Estimated by a model fitted to DFT

{"formula": "quartz-type GeO2", "case": "Al_Ge-Te_O pair", "xc": "ML-HSE06", "remark": "shallow levels aren't counted", "energy of the +4/+3 transition above the valence band top [eV]": 0.55}
{"formula": "zinc-blende InP", "case": "B on In's site next to a vacancy of P", "xc": "estimated HSE06", "remark": "shallow levels aren't counted", "transition level above valence band (+1/0) [eV]": 1.27}
{"formula": "θ-Al2O3", "case": "Cu_i interstitial beside N substituting for O", "xc": "surrogate HSE06", "binding energy (positive if they attract) (between neutral defects) [eV]": 4.87}
{"formula": "h-BN", "case": "one Ga atom in place of a host B atom immediately neighbouring a single Na interstitial", "xc": "ML-estimated HSE06", "energy lowering upon pairing, Ga_B(0) + Na_i(+1) → Ga_B–Na_i(+1) [eV]": 0.53}
{"formula": "α-quartz SiO2", "sg": "P3221", "case": "C on O's site next to Y on Si's site", "xc": "ML-estimated HSE06", "binding energy of the complex formed via C_O(+2) + Y_Si(+1) → C_O–Y_Si(+3) [eV]": 5.22}
{"formula": "rock-salt MgO", "case": "Pt interstitial [0]", "xc": "surrogate r2SCAN", "energy barrier for diffusion (excluding formation) [eV]": 0.86}
{"formula": "ZnSe", "case": "Fe_Zn with a neighbouring V_Zn with charge +1, zinc-blende", "xc": "ML-r2SCAN", "activation energy for migration [eV]": 1.73}
{"formula": "diamond cubic Si", "case": "bismuth atom occupying a silicon site next to a Fe_i interstitial", "xc": "estimated HSE06", "remark": "shallow levels aren't counted", "+2/+1 level relative to the VBM [eV]": 0.33}